ML-r2SCAN gives Ga and Zn on each other's sites in ZnGa2S4 in Fd-3m (charge: 0) an energy to exchange two nearby atoms of 0.47 eV.

ML-RPBE gives the (10-11) surface of Zr2NbMn9 in R-3m an adsorption energy of H by RPBE of -0.79 eV.

ML-r2SCAN gives Li2MgGeSe4 in I-42m an electronic permittivity by r2SCAN of 5.00.

ML-r2SCAN+rVV10 with HSE06 band edges gives interstitial H in AgInTeS in Cc (remark: further charges may be stable) a transition level above valence band (+1/0) of 1.12 eV.